Estimates from a network trained on simulations for known or invented materials:

With ML-r²SCAN+rVV10 and r²SCAN, we obtain for K2HoHfCuTe7 in Pm a largest shear d of 15.8 pC/N. With ML-r²SCAN+rVV10 and HSE06, we obtain for RbVP2S7 in C2 a largest shear d of 24.1 pC/N. With ML-r2SCAN meta-GGA, we obtain for K3V5O14 (potassium pentavanadate) in P31m a largest shear d of 25.5 pC/N. With ML-r²SCAN+U, we obtain for LuCoTeO6 in P312 a largest shear d of 4.0 pC/N.